Estimated by a model fitted to DFT

Calculations on Fm-3m Pt(100) on Pm-3m Sc3InN(111) with ML-r2SCAN+rVV10 yield a work of separation W_sep of 5.81 J/m².

Calculations on Pn-3m SiC2N4(100) on Pnma SrCaSi(100) with ML-r2SCAN+rVV10 yield a work of separation W_sep of 1.62 J/m².

With ML-r2SCAN+rVV10, we obtain for a film of I4/mmm In(001) on R-3m Ti8C5(01-15) a work of separation W_sep of 2.6 J/m².

With ML-r2SCAN+rVV10, we obtain for a film of R-3m Sr3P2O8(0001) on P42/mnm NiF2(101) a work of separation W_sep of 0.64 J/m².

Calculations on I41md NbAs(001) on Pnma IrGe(001) with ML-r2SCAN+rVV10 yield a work of separation W_sep of 4.09 J/m².

Calculations on MoN(10−11) covered by Zn(0001) with ML-r2SCAN+rVV10 (remark: this method has passed no lab check, and failed one on pairs that react) yield a work of separation W_sep of 2.16 J/m².

Calculations on a film of Cmcm YGe(010) on P-3c1 Mg4Nb2O9(0001) with ML-r2SCAN+rVV10 (remark: this method failed a lab check: work of separation) yield a work of separation W_sep of 1.28 J/m².

Calculations on a film of Fddd TiSi2(111) on I4/m Ti5Te4(110) with ML-r2SCAN+rVV10 yield a work of separation W_sep of 0.92 J/m².

With ML-r2SCAN+rVV10, we obtain for NaF(001) covered by Sc(0001) (remark: this method failed a lab check: a work of adhesion's change between two substrates) a work of separation W_sep of 0.55 J/m².

Calculations on NbC(110) covered by Zr(0001) with ML-r2SCAN+rVV10 (remark: this method has passed no lab check, and failed one on pairs that react) yield a work of separation W_sep of 5.03 J/m².

With ML-r2SCAN+rVV10, we obtain for C2/m NbAs2(10-1) on Cmcm SrSn(010) a work of separation W_sep of 1.16 J/m².

With ML-r2SCAN+rVV10, we obtain for NaTaO3(001) covered by In(101) (remark: this method failed a lab check: a work of adhesion's change between two substrates) a work of separation W_sep of 0.55 J/m².

With ML-r2SCAN+rVV10, we obtain for I41md NbP(101) on P63/mmc K3P(0001) (remark: this method failed a lab check: work of separation) a work of separation W_sep of 0.87 J/m².

Calculations on a film of Pnma Ni2Ge(001) on P-6m2 NbN(10-10) with ML-r2SCAN+rVV10 yield a work of separation W_sep of 2.51 J/m².

With ML-r2SCAN+rVV10, we obtain for La2SiO5(−101) covered by AgMg(110) (remark: this method failed a lab check: a work of adhesion's change between two substrates) a work of separation W_sep of 0.91 J/m².

Calculations on a film of Fm-3m YSe(100) on P63/mmc Ru2B3(10-12) with ML-r2SCAN+rVV10 yield a work of separation W_sep of 2.53 J/m².

With ML-r2SCAN+rVV10, we obtain for a film of P6/mmm TiB2(0001) on P6/mmm VB2(10-11) a work of separation W_sep of 5.22 J/m².

With ML-r2SCAN+rVV10, we obtain for I-42d CuGaSe2(110) on Pnma LaCrO3(100) a work of separation W_sep of 1.38 J/m².

With ML-r2SCAN+rVV10, we obtain for a film of Pa-3 PtAs2(100) on P4/nmm NdSF(001) a work of separation W_sep of 0.74 J/m².

With ML-r2SCAN+rVV10, we obtain for I4/mcm Hf2Ge(101) on Fm-3m Na2Se(111) (remark: this method failed a lab check: work of separation) a work of separation W_sep of 0.72 J/m².

With ML-r2SCAN+rVV10, we obtain for I4/mmm MoSi2(101) on F-43m ZnS(110) (remark: this method failed a lab check: work of separation) a work of separation W_sep of 1.25 J/m².

With ML-r2SCAN+rVV10, we obtain for a film of I4/m Nb5Se4(110) on P-31m CdAs2O6(10-10) (remark: this method failed a lab check: work of separation) a work of separation W_sep of 1.88 J/m².

Calculations on a film of R-3m RbDyO2(10-11) on P21/c LaVO4(010) with ML-r2SCAN+rVV10 yield a work of separation W_sep of 1.14 J/m².

With ML-r2SCAN+rVV10, we obtain for P63/mmc Ru(0001) on F-43m ScAuSn(100) (remark: this method failed a lab check: work of separation) a work of separation W_sep of 3.07 J/m².

With ML-r2SCAN+rVV10, we obtain for Im-3m Na(111) on P3112 V6C5(0001) a work of separation W_sep of 1.49 J/m².

With ML-r2SCAN+rVV10, we obtain for a film of Fm-3m Co2MnSi(111) on Fm-3m Fe3Al(111) a work of separation W_sep of 6.23 J/m².

Calculations on Mg(0001) on C(110) (diamond structure) with ML-r2SCAN+rVV10 (remark: this method failed its lab check) yield a work of separation W_sep of 2.89 J/m².

Calculations on P63/mmc Ru(10-10) on R32 Ni3S2(10-11) with ML-r2SCAN+rVV10 yield a work of separation W_sep of 3.19 J/m².

Calculations on a film of Pm-3m ZrRu(111) on Fd-3m ZrW2(111) with ML-r2SCAN+rVV10 yield a work of separation W_sep of 5.07 J/m².

Calculations on a film of R-3m Pt3Te4(0001) on Im-3m Na(110) with ML-r2SCAN+rVV10 yield a work of separation W_sep of 1.03 J/m².

Calculations on a film of Pm-3m ZrRu(110) on I-42d CuGaS2(110) with ML-r2SCAN+rVV10 (remark: this method failed a lab check: work of separation) yield a work of separation W_sep of 2.39 J/m².

Calculations on a film of P4/mmm Sr2Nb5O9(001) on R-3m Ba3V2O8(0001) with ML-r2SCAN+rVV10 (remark: this method failed a lab check: work of separation) yield a work of separation W_sep of 0.86 J/m².